Machine-learning estimates, not calculations

Within surrogate HSE06, a complex of arsenic on the nitrogen site and phosphorus at an aluminum site in wurtzite AlN [P63mc] is found to have a fixed-charge binding energy (q = -2) of 1.49 eV.
Mg on the Al site next to P on the O site in α-Al2O3 [R-3c] was studied in surrogate HSE06, where its binding energy of the 0 complex equals 0.62 eV.
Within ML-HSE06, Ge on Be's site next to Nb on Be's site in wurtzite BeO is found to have a reaction energy gain for Ge_Be(-2) + Nb_Be(-3) → Ge_Be–Nb_Be(-5) of -0.1 eV.
Interstitial Fe next to interstitial H in bixbyite In2O3 [Ia-3] was studied in ML-predicted HSE06, where its complex binding energy for total charge +1 equals 0.28 eV.